Calculated results with some random noise added

Formula & Symmetry & System & Theory & Remark & Result \\
\hline
corundum (Al2O3) & - & nearest-neighbor pair of zirconium in place of one aluminum atom and a titanium atom occupying an aluminum site & approximate HSE06 & - & binding energy (positive if they attract) (Ti_Al(+1) + Zr_Al(+1) → Ti_Al–Zr_Al(+2)) -0.23 eV \\
crystalline InGaZnO4, with Ga and Zn ordered in rows & - & substitutional Zn on the Ga site directly beside the Ga vacancy & approximate HSE06 & the host may rearrange around Zn_Ga–v_Ga(+2); Zn_Ga–v_Ga(+2) has rearranged away from the named sites; Zn_Ga–v_Ga(+1) can rearrange into a lower defect; the host may rearrange around Zn_Ga–v_Ga(+1) & transition level below conduction band (+2/+1) 2.95 eV \\
ZnTe & F-43m & Cl migration by the vacancy mechanism, zinc-blende, on Te's site, paired with a vacancy of Te, charge +1 & approximate r2SCAN & - & migration enthalpy (in all three dimensions) 1.61 eV \\
monoclinic HfO2 & P21/c & Al substituting for Hf next to Sn in place of one Hf atom & approximate HSE06 & - & reaction energy gain for Al_Hf(-1) + Sn_Hf(0) → Al_Hf–Sn_Hf(-1) -0.04 eV \\
silicon & - & Au at a Si site paired with a H_i interstitial & approximate HSE06 & at or just beyond a band edge in HSE06 & E_C − ε(+2/+1) 1.21 eV \\
A-La2O3 & - & N substituting for O in the first coordination shell of the Sr_La substitutional defect & approximate HSE06 & - & position of the -1/-2 level above the VBM 2.49 eV \\
monoclinic ZrO2 & P21/c & F on O's site next to interstitial H & approximate HSE06 & at or just beyond a band edge in HSE06 & 0/-2 ionization level above the VBM 4.44 eV \\
monoclinic Ga2O3 & - & F_O substitution paired with a Ti_Ga substitution & approximate HSE06 & - & transition level above valence band (+2/+1) 2.74 eV \\
α-quartz SiO2 & P3221 & H_i-H_i complex & approximate HSE06 & H_i–H_i(+2) is lower with its parts further apart & binding energy (positive if they attract) (H_i(+1) + H_i(+1) → H_i–H_i(+2)) -0.95 eV \\
zinc-blende ZnSe & - & 1NN complex of the Zn vacancy with a single Al atom replacing Zn & approximate HSE06 & - & 0/-1 level relative to the VBM 0.62 eV \\
2H-WS2 & - & W vacancy & approximate HSE06 & v_W(-3) may not be converged & ε(-2/-3) above the valence band maximum 1.48 eV \\
wurtzite GaN & - & single F interstitial immediately neighbouring the F-on-N substitution & approximate HSE06 & F_i can rearrange into a lower defect & binding energy (positive if they attract) (F_N(+2) + F_i(-1) → F_N–F_i(+1)) 2.71 eV \\
diamond-cubic Ge & Fd-3m & Ge monovacancy paired with the C_Ge substitutional defect at nearest-neighbour distance & approximate HSE06 & - & energy lowering upon pairing, C_Ge(0) + v_Ge(-2) → C_Ge–v_Ge(-2) -0.42 eV \\
HfZrO4 & Pc & substitutional Ta on the Hf site as a nearest neighbour of C substituting for O, an ordered alloy & approximate HSE06 & some electrons of C_O–Ta_Hf(-5) may be the host's own & -3/-5 charge-state transition energy above the VBM 5.29 eV \\
α-quartz GeO2 & - & P_Ge substitution beside P replacing a Ge atom & approximate HSE06 & the host may rearrange around P_Ge–P_Ge(0); the host may rearrange around P_Ge(-1) & binding energy (positive if they attract) (Fermi level at the conduction band's bottom) 0.98 eV \\
zircon-type HfSiO4 & - & 1NN complex of F on the O sublattice with a single La atom replacing Hf & approximate HSE06 & - & binding energy of the complex formed via F_O(+1) + La_Hf(-1) → F_O–La_Hf(0) 0.18 eV \\